* orthorhombic K₂HfTeO₂ (#63): ML-r2SCAN+rVV10 shifted to the HSE06 gap refractive index at 589 nm 2.13